# Approximate values from a learned model for materials that may not exist (not first-principles results)

monolayer PtS2 on NiAl(110)
functional: ML-r²SCAN+rVV10 with HSE06 band edges
remark: this method failed a lab check
Schottky barrier to the conduction band: 1.22 eV

GaS monolayer supported on Fe(110)
functional: ML-r²SCAN+rVV10 with HSE06 band edges
remark: this method failed a lab check
Schottky barrier to the conduction band: 0.74 eV

Bi2Se3 monolayer supported on CoSi2(111)
functional: ML-r²SCAN+rVV10 with HSE06 band edges
remark: this method failed a lab check
Schottky barrier to the conduction band: -0.55 eV

MoTe2 monolayer supported on Ti3C2Cl2
functional: ML-r²SCAN+rVV10 with HSE06 band edges
remark: this method failed a lab check
Schottky barrier to the conduction band: 0.88 eV

Sb2Te3 monolayer supported on Td-MoTe2
functional: ML-r²SCAN+rVV10 with HSE06 band edges
remark: this method failed a lab check
Schottky barrier to the conduction band: 0.32 eV

ZrSe2 monolayer supported on Ti2CCl2
functional: ML-r²SCAN+rVV10 with HSE06 band edges
remark: this method failed a lab check
Schottky barrier to the conduction band: 0.23 eV

HfSe2 monolayer supported on NiTe2
functional: ML-r²SCAN+rVV10 with HSE06 band edges
remark: this method failed a lab check
Schottky barrier to the conduction band: 0.25 eV

monolayer MoTe2 on Ni(111)
functional: ML-r²SCAN+rVV10 with HSE06 band edges
remark: this method failed a lab check
Schottky barrier to the conduction band: 0.71 eV

WSe2 monolayer supported on Nb2CS2
functional: ML-r²SCAN+rVV10 with HSE06 band edges
remark: this method failed a lab check
Schottky barrier to the conduction band: 1.85 eV

WSSe monolayer (S side down) supported on Cu(110)
functional: ML-r²SCAN+rVV10 with HSE06 band edges
remark: this method failed a lab check
Schottky barrier to the conduction band: 0.42 eV

GaS monolayer supported on AuAl2(111)
functional: ML-r²SCAN+rVV10 with HSE06 band edges
remark: this method failed a lab check
Schottky barrier to the conduction band: 0.58 eV

SnSe monolayer supported on Pd(100)
functional: ML-r²SCAN+rVV10 with HSE06 band edges
remark: this method failed a lab check
Schottky barrier to the conduction band: 0.62 eV

MoTe2 monolayer supported on IrO2(110)
functional: ML-r²SCAN+rVV10 with HSE06 band edges
remark: this method failed a lab check
Schottky barrier to the conduction band: 1.27 eV

PdS2 monolayer supported on NbSe2
functional: ML-r²SCAN+rVV10 with HSE06 band edges
remark: this method failed a lab check
Schottky barrier to the conduction band: 1.49 eV

BiOBr monolayer supported on CoSi2(110)
functional: ML-r²SCAN+rVV10 with HSE06 band edges
remark: this method failed a lab check
Schottky barrier to the conduction band: -0.16 eV

monolayer WSSe (Se side down) on TiS2
functional: ML-r²SCAN+rVV10 with HSE06 band edges
remark: this method failed a lab check
Schottky barrier to the conduction band: 2.02 eV

HfSe2 monolayer supported on Os(0001)
functional: ML-r²SCAN+rVV10 with HSE06 band edges
remark: this method failed a lab check
Schottky barrier to the conduction band: 0.32 eV

GeSe monolayer supported on TiC(100)
functional: ML-r²SCAN+rVV10 with HSE06 band edges
remark: this method failed a lab check
Schottky barrier to the conduction band: 1.25 eV

monolayer WSi2N4 on Re(10-10)
functional: ML-r²SCAN+rVV10 with HSE06 band edges
remark: this method failed a lab check
Schottky barrier to the conduction band: 0.76 eV

GaTe monolayer supported on Sb(01-12)
functional: ML-r²SCAN+rVV10 with HSE06 band edges
remark: this method failed a lab check
Schottky barrier to the conduction band: 0.65 eV

MoSe2 monolayer supported on Pt(111)
functional: ML-r²SCAN+rVV10 with HSE06 band edges
remark: this method failed a lab check
Schottky barrier to the conduction band: 1.02 eV

ZrS3 monolayer supported on VS2
functional: ML-r²SCAN+rVV10 with HSE06 band edges
remark: this method failed a lab check
Schottky barrier to the conduction band: 0.95 eV

monolayer SnO on ZrTe2
functional: ML-r²SCAN+rVV10 with HSE06 band edges
remark: this method failed a lab check
Schottky barrier to the conduction band: 2.71 eV

BiOBr monolayer supported on In(101)
functional: ML-r²SCAN+rVV10 with HSE06 band edges
remark: this method failed a lab check
Schottky barrier to the conduction band: -0.40 eV